The (110) surface of HfTeO4 in I41md (from the bulk band edges) was studied in ML-r2SCAN+U, where its valence band maximum below the vacuum level equals 6.57 eV.

Within ML-HSE, Te on Se's site in K2ZnZrSe4 in C2/m (remark: further charges may be stable) is found to have a trap level Et − Ev (+1/0) of 0.12 eV.

the GaAs1−xSbx (x = 0.5625)–In0.8125Al0.1875As0.875P0.125 heterointerface on a (001) InAs substrate was studied in ML-HSE06+SOC (remark: this method failed a lab check), where its valence-band edge of the first layer above that of the second layer equals 0.56 eV.

Within ML-r²SCAN, CaNbO3 in Pnma is found to have an intraband plasma frequency of 4.06 eV.

an α-Al(111) contact to α-B6O(0001), fit 2 was studied in ML-r2SCAN+rVV10 with HSE06 band edges (remark: this method failed a lab check), where its electron barrier height equals 0.08 eV.

the K(110)/Ti2N(111) interface was studied in ML-r2SCAN+rVV10 (remark: this method failed a lab check), where its work of interfacial separation per unit area equals 0.69 J m⁻².

amorphous Si21.4Y7.5Sc6.8O64.3 was studied in ML-r2SCAN+rVV10 (remark: a learned potential made the glass), where its density ρ equals 3.25 g/cc.

Within ML-HSE, F vacancy in BaCa2GaO4F in I4/mcm (remark: further charges may be stable) is found to have a trap level Et − Ev (+1/0) of 3.89 eV.